It is known that Al3 Bi1 O8 Pb2 has an ML-estimated C12 of 38 gigapascals.